Formula, Space group, Case, Theory, Remark, Result
Sr₁₈Mn₃GeN₁₆, "P3̄, No. 147", -, ML-HSE06, -, predicted bandgap energy 0.26 eV
HoSc3Mn6NiGe9, P6/mmm, -, ML-r2SCAN, -, plasma frequency 2.01 eV
Ra₃TiS₅, "I4/mcm, No. 140", "(112)-oriented surface, from the bulk band edges", ML-r2SCAN, -, ionization potential 3.57 eV
bilayer AgLaAs2Se6, -, -, ML-r2SCAN+rVV10, this method failed a lab check, W_sep 0.300 J/m2
monoclinic gallium oxide (100) on a Ca₃PN(100) substrate, -, -, ML-r2SCAN+rVV10, this method failed a lab check, ideal work of separation 1.27 J/m2
TbSI, "P2₁/c, No. 14", temperature: 300, ML-r2SCAN+rVV10, -, "κL (avg., isotopically pure, 300 K, r2SCAN-BTE) 1.52 W m⁻¹ K⁻¹"
stack with a mixed oxide of strontium (75%) and aluminum (25%) between amorphous SiO₂ and amorphous HfO₂, -, -, ML-r2SCAN, a learned potential made the glass; this method failed a lab check; the HfO2 is largely crystalline, Vth shift -0.889 V
InGe₄Ti₄Pd₁₁, "P1̄, No. 2", -, ML-r2SCAN, -, bulk elastic modulus 159 GPa
strontium hydride bromide (001) on a lead sulfide (100) substrate, -, -, ML-r2SCAN+rVV10, this method failed a lab check, ideal work of separation 0.32 J/m2
RaSmCdPSe₂, "Cmcm, No. 63", -, ML-r2SCAN+rVV10, -, bulk elastic modulus 47.7 GPa
Al4P3Rh2W, Cmcm, -, ML-r2SCAN, -, bulk elastic modulus 161 GPa
SrLaFeRuO₆, "P6₃/mmc, No. 194", (0001)-oriented surface, ML-r2SCAN, -, specific surface energy 1.33 J/m2